The following values are all machine-learning estimates of the named functional's results, rather than calculations or measurements. Some random noise has been added.

The ML-predicted r²SCAN number for the dopant segregation energy (positive if the dopant prefers the semiconductor interior to every interface site) of B at a site normally held by Si at the interface between YTe and Si (111) (remark: an idealized interface) is -0.3 eV.
System: an extra Cl atom between lattice sites at the plane of contact between Lu (hcp) and Si (110) (remark: an idealized interface); functional: ML-predicted r²SCAN; solute segregation energy (energy with the dopant at its preferred interface site less that with it in the semiconductor): about -4.7 eV.
The ML-predicted r²SCAN result for the segregation energy (best interface site versus semiconductor bulk, negative values favour pile-up) of the V$_3$Si (A15)/SiGe (110) heterointerface hosting an interstitial H atom (remark: an idealized interface) is about -1.2 eV.
In the case of a single Cl interstitial at the interface of Si (110) with an overlayer of YZn (remark: an idealized interface), the energy of segregation (dopant at the optimal interface site minus dopant in the semiconductor) from ML-predicted r²SCAN is about -4.5 eV.
System: an interface between a-Hf$_{0.7}$Ga$_{0.3}$O$_{1.85}$ and SiGe$_3$ (001) containing Bi substituting for Si (remark: an idealized interface; a learned potential made the glass); functional: ML-predicted r²SCAN; bulk-to-interface transfer energy (dopant energy at the best interface site minus that in the semiconductor): -0.42 eV.
With exchange and correlation described by ML-predicted r²SCAN, the segregation energy (final minus initial energy as the dopant leaves the semiconductor interior for the best interface site) for an interstitial Au atom at the interface that SiGe (110) forms with Mn$_5$Ge$_3$ (Mn5Si3 type) (remark: an idealized interface) is about -3.0 eV.
Using ML-predicted r²SCAN, we find that the best-site segregation energy (interface minus semiconductor interior) for the Nb_i defect in the interfacial region of LaGe (relaxed from COD 7222537)/Si (001) (remark: an idealized interface) is about -1.7 eV.
When the N interstitial at the interface between CuAl$_2$ (relaxed from COD 9012196) and Ge (110) (remark: an idealized interface) is treated with ML-predicted r²SCAN, the interface segregation energy is about -4.4 eV.
If you need the segregation energy for Ge at a site normally held by Si at the interface of Si (110) with an overlayer of ScGe (remark: an idealized interface), ML-predicted r²SCAN gives about 0.1 eV.
ML-predicted r²SCAN | substitutional P on the Si site at the SiGe (001) face beneath a layer of Lu (remark: an idealized interface) | dopant segregation energy | -2.3 eV
In this work, the bulk-to-interface transfer energy (dopant energy at the best interface site minus that in the semiconductor) for interstitial C sitting between the Pt$_2$Si film and the SiGe (001) surface (remark: an idealized interface) at the ML-predicted r²SCAN level is -0.8 eV.
Estimated segregation energy (negative when the best interface site is more stable than a site inside the semiconductor) for an extra H atom between lattice sites placed at the Zr$_5$Ge$_3$-on-Si (001) interface (remark: an idealized interface) (ML-predicted r²SCAN): -1.3 eV.
Turning to the W$_5$Si$_3$/Si (111) heterointerface hosting substitutional Ga (remark: an idealized interface), the ML-predicted r²SCAN segregation energy (dopant energy at the best interface site minus that inside the semiconductor) amounts to -0.8 eV.
Question: For LaGe (relaxed from COD 7222537) on Si (111) with B at an interstitial site at the interface (remark: an idealized interface), what is the dopant segregation energy (positive if the dopant prefers the semiconductor interior to every interface site) in ML-predicted r²SCAN? Answer: -3.0 eV.
Entry for a single F interstitial at the interface of Pd on SiGe (001) (remark: an idealized interface): ML-predicted r²SCAN segregation energy = about -0.7 eV.
